Properties predicted by machine learning for real and hypothetical materials.

Within ML-PBEsol, Ga₅Mo₄Tc₅ (#187) is found to have a predicted band gap of 0.00 eV.